A fitted model's guesses for possibly hypothetical materials (not first-principles results)

* tantalum disulfide/monolayer phosphorene: ML-r2SCAN+rVV10 with HSE06 band edges (remark: this method failed a lab check) φ_Bn 1.4 eV
* nickel(111)/monolayer phosphorene: ML-r2SCAN+rVV10 with HSE06 band edges (remark: this method failed a lab check) φ_Bn 0.6 eV
* monolayer BiOI on Sb(01-12): ML-r2SCAN+rVV10 with HSE06 band edges (remark: this method failed a lab check) φ_Bn -0.3 eV
* niobium nitride (100)/monolayer platinum disulfide: ML-r2SCAN+rVV10 with HSE06 band edges (remark: this method failed a lab check) φ_Bn 0.9 eV